Values estimated by a neural network for known or invented materials

ML-DFT (r2SCAN) run on Ba3MgO4 in Pmn21, #31 finished: largest shear d = 44 pC/N
ML-DFT (r2SCAN) run on HfGeSi2O7 in C2, #5 finished: largest shear d = 44 pC/N
ML-r²SCAN+U and HSE06 run on YWS4 in C2 finished: largest shear d = 16.4 pC/N
ML-DFT (r2SCAN) run on Rb3BiO8 in I-42m, #121 finished: largest shear d = 25.0 pC/N
ML-r²SCAN+U and HSE06 run on InGa2CoMo4O16 in P2 finished: largest shear d = 7.6 pC/N
ML-DFT (r2SCAN) run on MgCu2SiSe4 in I-42m, #121 finished: largest shear d = 3.9 pC/N
ML-DFT (r2SCAN) run on Ce4Sr3O9 in R3, #146 finished: largest shear d = 11.6 pC/N
ML-DFT (r2SCAN) run on In2CaGeO6 in R3, #146 finished: largest shear d = 9.6 pC/N
ML-DFT (r2SCAN) run on GaCaP in Pna21, #33 finished: largest shear d = 8.3 pC/N
ML-DFT (r2SCAN) run on Rb2PtF6 in P321 finished: largest shear d = 2.79 pC/N
ML-DFT (r2SCAN) run on Lu4Ca3O9 in R3, #146 finished: largest shear d = 8.2 pC/N
ML-DFT (r2SCAN) run on MgSiGe in C2 finished: largest shear d = 6.1 pC/N
ML-DFT (r2SCAN) run on monoclinic Na3Sc2P3O12 in Cc, #9 finished: largest shear d = 6.1 pC/N
ML-DFT (r2SCAN) run on GaHg2O3F in I4mm, #107 finished: largest shear d = 5.8 pC/N
ML-r²SCAN and PBEsol+U run on Sr6Fe(GaN2)2N3 in P21212 finished: largest shear d = 10.3 pC/N
ML-r²SCAN+rVV10 and r²SCAN run on AgMgInSe3 in Cm finished: largest shear d = 14.4 pC/N
ML-DFT (r2SCAN) run on ErAl3Sc4O12 in R32, #155 finished: largest shear d = 8.5 pC/N
ML-r²SCAN+rVV10 and r²SCAN run on cadmium dichloride in P63mc, #186 finished: largest shear d = 3.7 pC/N
ML-DFT (r2SCAN) run on Al2CuNbS4 in I-42m, #121 finished: largest shear d = 4.2 pC/N
ML-DFT (r2SCAN) run on AlCd2AgS4 in I-42m, #121 finished: largest shear d = 13.2 pC/N
ML-DFT (r2SCAN) run on Cd2SrCs2SeO3 in Cmc21, #36 finished: largest shear d = 15.8 pC/N
ML-r²SCAN+rVV10 and r²SCAN run on ZnBeSeS in R3m, #160 finished: largest shear d = 1.88 pC/N
ML-DFT (r2SCAN) run on Ca2OS in Cm finished: largest shear d = 15.4 pC/N
ML-DFT (r2SCAN) run on MoCs3O3F3 in R3, #146 finished: largest shear d = 15.8 pC/N
ML-DFT (r2SCAN) run on SnHf7O16 in P1, #1 finished: largest shear d = 11.9 pC/N
ML-r²SCAN+U and HSE06 run on K3Mg2F7 in C2 finished: largest shear d = 3.7 pC/N
ML-DFT (r2SCAN) run on Rb3Ta(O2)4 in I-42m finished: largest shear d = 25.1 pC/N
ML-r²SCAN+rVV10 and r²SCAN run on ZnCaSe2 in P1, #1 finished: largest shear d = 47 pC/N
ML-DFT (r2SCAN) run on ZnIn2SiO4 in Pc, #7 finished: largest shear d = 30.1 pC/N
ML-r²SCAN+rVV10 and r²SCAN run on Sn2Ag4Ga2Mg2Se8S3 in I-42m, #121 finished: largest shear d = 12.2 pC/N
ML-DFT (r2SCAN) run on Sr2GeSiN4 in Cc, #9 finished: largest shear d = 22.5 pC/N
ML-DFT (r2SCAN) run on YCa2NaO4 in I-42m, #121 finished: largest shear d = 11.6 pC/N